Surrogate-model predictions

{"formula": "Fm-3m Cu(110) on Pnma TiSi(001)", "xc": "surrogate r²SCAN+rVV10", "interfacial work of separation [J m-2]": 2.89}
{"formula": "rhombohedral Al₄C₃(0001) grown on cubic Rb₂Te(111)", "xc": "surrogate r²SCAN+rVV10", "interfacial work of separation [J m-2]": 0.28}
{"formula": "cubic YSe(100) grown on tetragonal ZrH₂(101)", "xc": "surrogate r²SCAN+rVV10", "interfacial work of separation [J m-2]": 1.04}
{"formula": "cubic RbI(110) grown on orthorhombic Ca₃SiO(001)", "xc": "surrogate r²SCAN+rVV10", "interfacial work of separation [J m-2]": 0.33}
{"formula": "tetragonal ZnIn₂Te₄(001) grown on orthorhombic Zn₂SnO₄(001) [spinel (100)]", "xc": "surrogate r²SCAN+rVV10", "interfacial work of separation [J m-2]": 0.96}
{"formula": "rhombohedral RbHoO₂(0001) grown on tetragonal MgF₂(100)", "xc": "surrogate r²SCAN+rVV10", "interfacial work of separation [J m-2]": 0.17}
{"formula": "Pm-3m LaCd(100) on P63/mmc VP(10-10)", "xc": "surrogate r²SCAN+rVV10", "interfacial work of separation [J m-2]": 2.5}
{"formula": "interface between Li(110) and baddeleyite-structured HfO₂(1̄11)", "xc": "surrogate r²SCAN+rVV10", "remark": "this method failed a lab check: a work of adhesion's change between two substrates", "interfacial work of separation [J m-2]": 1.27}